Output of a DFT surrogate for possibly hypothetical materials

| Compound | Space group | Functional | Result |
|---|---|---|---|
| C16H18FN | C2 | ML-r²SCAN+rVV10 shifted to the HSE06 gap | photon energy hν at the 10 per micron onset of direct absorption 4.77 eV |
| K6MnZrTiO4F8 | C2/m | ML-r²SCAN shifted to the HSE06 gap with spin–orbit coupling | maximum theoretical PV efficiency for a 0.5-micrometer-thick absorber (direct absorption only) 2.1 % |